Estimated by a model fitted to DFT

| crystal | symmetry | system | functional | remark | transition level above valence band (0/-1) [eV] |
|---|---|---|---|---|---|
| monoclinic hafnium oxide | P2₁/c | Be-vacancy pair (Be(Hf)–V(O)) | surrogate DFT-HSE06 | shallow levels aren't counted | 4.64 |